## BaCaTe4 in P4/nbm, As on Te's site
ML-HSE results
remark: further charges may be stable
acceptor ionization energy (0/-): 0.03 eV

## chalcopyrite Ga0.5Al0.5N, nitrogen-on-aluminum antisite defect
ML-HSE results
remark: further charges may be stable
acceptor ionization energy (0/-): 2.65 eV

## BaSi6ON8 in Imm2, orthorhombic, carbon on the nitrogen site
ML-r2SCAN with HSE06 band edges results
remark: further charges may be stable
acceptor ionization energy (0/-): 1.81 eV

## HgSiSbP in Cc, monoclinic, carbon on the phosphorus site
ML-r2SCAN with HSE06 band edges results
remark: further charges may be stable
acceptor ionization energy (0/-): 0.00 eV

## Bi4FeS7 in C2/m, monoclinic, sulfur vacancy
ML-HSE results
remark: further charges may be stable
acceptor ionization energy (0/-): 1.11 eV

## CdAlAsSe in R3m, rhombohedral, scandium on the aluminum site
ML-HSE results
remark: further charges may be stable
acceptor ionization energy (0/-): 2.30 eV

## bismuth trisulfide in R-3m, rhombohedral, germanium on the bismuth site
ML-HSE results
remark: further charges may be stable
acceptor ionization energy (0/-): 0.56 eV

## CdSiSb2 in I-42d, tetragonal, carbon on the antimony site
ML-HSE results
remark: further charges may be stable
acceptor ionization energy (0/-): 0.01 eV

## lanthanum diarsenide in P2_1/c, monoclinic, silicon on the arsenic site
ML-HSE results
remark: further charges may be stable
acceptor ionization energy (0/-): 0.14 eV

## Ba2SiO4 in Pbam, interstitial O
ML-r2SCAN with HSE06 band edges results
remark: further charges may be stable
acceptor ionization energy (0/-): 1.92 eV

## InGa2Sb3 in Cc, monoclinic, gallium vacancy
ML-r2SCAN+rVV10 with HSE06 band edges results
remark: further charges may be stable
acceptor ionization energy (0/-): 0.02 eV

## ordered Ca3SbAs0.5P0.5 in P2_1/c, monoclinic, lithium on the calcium site
ML-r2SCAN+rVV10 with HSE06 band edges results
remark: further charges may be stable
acceptor ionization energy (0/-): 0.27 eV

## Ca3Ga2P4 in C2/c, monoclinic, silver on the calcium site
ML-HSE results
remark: further charges may be stable
acceptor ionization energy (0/-): 0.01 eV

## KNaZn2P2 in P-3m1, Si on P's site
ML-DD-RSH-CAM results
remark: further charges may be stable
acceptor ionization energy (0/-): 0.47 eV

## barium yttrium oxide in Fd-3m, cubic, barium-on-yttrium antisite defect
ML-r2SCAN with HSE06 band edges results
remark: further charges may be stable
acceptor ionization energy (0/-): 0.98 eV

## Ti2Ir2BiAs in Pm, C on As's site
ML-r2SCAN with HSE06 band edges results
remark: further charges may be stable
acceptor ionization energy (0/-): 0.22 eV

## MgSn2O3 in Pnma, orthorhombic, aluminum on the magnesium site
ML-HSE results
remark: further charges may be stable
acceptor ionization energy (0/-): 1.66 eV

## yttrium orthoarsenate in I4_1/amd, tetragonal, zinc on the yttrium site
ML-r2SCAN with HSE06 band edges results
remark: further charges may be stable
acceptor ionization energy (0/-): 1.53 eV

## BeGaAsTe in P222_1, orthorhombic, iron on the arsenic site
ML-DD-RSH-CAM results
remark: further charges may be stable
acceptor ionization energy (0/-): 0.52 eV

## Ca2CuZn2P3 in P6_3/mmc, hexagonal, titanium on the zinc site
ML-r2SCAN with HSE06 band edges results
remark: further charges may be stable
acceptor ionization energy (0/-): 0.58 eV

## LiB13C2 in Imma, orthorhombic, zinc on the carbon site
ML-HSE results
remark: further charges may be stable
acceptor ionization energy (0/-): 1.92 eV

## Lu3ScO6 in R-3, rhombohedral, oxygen vacancy
ML-DD-RSH-CAM results
remark: further charges may be stable
acceptor ionization energy (0/-): 6.87 eV

## CsCrS4 in P4/nbm, tetragonal, arsenic on the sulfur site
ML-r2SCAN+rVV10 with HSE06 band edges results
remark: further charges may be stable
acceptor ionization energy (0/-): 1.22 eV

## Cd4InHg3AsS7 in Pmm2, C on As's site
ML-HSE results
remark: further charges may be stable
acceptor ionization energy (0/-): 0.23 eV

## Cs3LaPu2S6 in C2/m, monoclinic, barium on the cesium site
ML-r2SCAN with HSE06 band edges results
remark: further charges may be stable
acceptor ionization energy (0/-): 2.49 eV

## KLi2AcAs2 in P-3m1, trigonal, dysprosium on the potassium site
ML-r2SCAN with HSE06 band edges results
remark: further charges may be stable; 4f levels left out
acceptor ionization energy (0/-): 1.71 eV

## SrSn3S4 in Pm, monoclinic, ruthenium on the strontium site
ML-DD-RSH-CAM results
remark: further charges may be stable
acceptor ionization energy (0/-): 0.72 eV

## BaMg2As2 in P-3m1, trigonal, magnesium-on-barium antisite defect
ML-r2SCAN with HSE06 band edges results
remark: further charges may be stable
acceptor ionization energy (0/-): 1.83 eV

## ordered In0.25Ga1.75O3 in P-1, triclinic, magnesium on the indium site
ML-r2SCAN with HSE06 band edges results
remark: further charges may be stable
acceptor ionization energy (0/-): 1.35 eV

## K6Si2O7 in P2_1/c, monoclinic, aluminum on the silicon site
ML-HSE results
remark: further charges may be stable
acceptor ionization energy (0/-): 1.62 eV

## orthorhombic dicalcium stannide, lithium on the calcium site
ML-DD-RSH-CAM results
remark: further charges may be stable
acceptor ionization energy (0/-): 0.00 eV

## AgIn2PSe2 in I-4m2, Se vacancy
ML-r2SCAN+rVV10 with HSE06 band edges results
remark: further charges may be stable
acceptor ionization energy (0/-): 0.83 eV